Neither calculated nor measured, every value below is a machine-learned model's estimate of what the named method would find. Some random noise has been added.

What does ML-HSE06 give for the binding energy Eb (> 0 is attractive) for neutral pair from neutral constituents of the Co(i)–As(O) pair in cubic Sc2O3? 3.3 eV.
If ML-HSE06 is used for the Au_{i}-Si_{Sb} complex in GaSb-I, the resulting binding energy (positive if they attract) (between neutral defects) is 0.7 eV.
Checked the ML-HSE06 binding energy for neutral pair from neutral constituents (positive if bound) for Ca on W's site next to La on W's site in 2H-WSe2 (P63/mmc) and got 0.31 eV.
Our ML-HSE06 estimate of the binding energy (positive if they attract) (between neutral defects) for B on Ga's site next to Cr on Ga's site in zinc-blende GaAs (F-43m) is about -0.12 eV.
With the ML-HSE06 functional, the E_bind (neutral defects, isolated defects minus complex) for Si on In's site next to interstitial Cl in bixbyite In2O3 (Ia-3) works out to 2.9 eV.
ML-HSE06 | the Pd$_{i}$–Ni$_{i}$ center in cubic diindium trioxide | binding energy (positive if they attract) (between neutral defects) | about 0.7 eV
System: Si incorporated on the O sublattice paired with Ag in an interstitial position (Si_O–Ag_i) in cubic scandium oxide; functional: ML-HSE06; binding energy of the complex (neutral defects, positive if bound): about 3.5 eV.
